Formula; Space group; System; Method; Isotopically pure lattice thermal conductivity [W/(m K)]
Co4VCa6Ba2Sb3O24; P-1, No. 2; at a temperature of 300 K; ML-r2SCAN+U; 2.87